Machine-learning estimates, not calculations

At the estimated HSE level, the complex formed by H at an interstitial site and a substitutional B impurity at the Al site (H$_{i}$–B$_{Al}$) in corundum (alumina) (remark: shallow levels aren't counted) shows a transition level above valence band (+2/+1) of 0.19 eV.
At the ML-predicted HSE level, B on Ga's site next to F on As's site in zinc-blende GaAs [F-43m] shows a binding energy (positive if they attract) (B_Ga(0) + F_As(0) → B_Ga–F_As(0)) of 0.47 eV.
At the estimated HSE level, the complex formed by a substitutional Mg impurity at the Hf site and a substitutional I impurity at the O site (Mg$_{Hf}$–I$_{O}$) in monoclinic hafnium oxide [P2$_{1}$/c] (remark: shallow levels aren't counted) shows a transition level above valence band (+1/-1) of 1.87 eV.
According to estimated HSE, the complex formed by Li at an interstitial site and a substitutional Cl impurity at the C site (Li$_{i}$–Cl$_{C}$) in 3C-silicon carbide [F$\bar{4}$3m] has a binding energy (positive if they attract) (Cl_C(+3) + Li_i(+1) → Cl_C–Li_i(+4)) of -1.34 eV.
According to estimated HSE, C on O's site next to interstitial Be in wurtzite ZnO [P63mc] (remark: shallow levels aren't counted) has a transition level above valence band (+4/+2) of 0.06 eV.
According to ML-predicted HSE, the complex formed by N on the Ga site and a substitutional Ag impurity at the Ga site (N$_{Ga}$–Ag$_{Ga}$) in α-gallium nitride has a binding energy (positive if they attract) (between neutral defects) of 2.7 eV.
At the estimated HSE level, the complex formed by C at an interstitial site and a substitutional Mn impurity at the B site (C$_{i}$–Mn$_{B}$) in zinc-blende boron nitride shows a binding energy (positive if they attract) (Fermi level at mid-gap) of 2.24 eV.
At the ML-predicted HSE level, the complex formed by a substitutional Zr impurity at the Si site and a substitutional Sr impurity at the Si site (Zr$_{Si}$–Sr$_{Si}$) in alpha-quartz silica [P3$_{2}$21] shows a binding energy (positive if they attract) (Sr_Si(-1) + Zr_Si(0) → Sr_Si–Zr_Si(-1)) of 0.53 eV.
According to surrogate HSE, the complex formed by N at an interstitial site and a substitutional Ta impurity at the Mo site (N$_{i}$–Ta$_{Mo}$) in 2H-molybdenum disulfide [P6$_{3}$/mmc] has a binding energy (positive if they attract) (Fermi level at the valence band's top) of 0.78 eV.
At the estimated HSE level, the complex formed by a substitutional P impurity at the N site and a substitutional C impurity at the N site (P$_{N}$–C$_{N}$) in wurtzite aluminum nitride (remark: shallow levels aren't counted) shows a transition level above valence band (+4/+3) of 0.13 eV.
According to ML-HSE, the complex formed by C at an interstitial site and a substitutional N impurity at the O site (C$_{i}$–N$_{O}$) in HZO (HfZrO$_{4}$) [Pc] (alloy in an ordered configuration) has a binding energy (positive if they attract) (Fermi level at the host's own trapped hole's level) of -2.81 eV.
At the ML-r²SCAN level, interstitial N diffusion in monoclinic zirconia (q = +1) shows a migration barrier of 2.2 eV.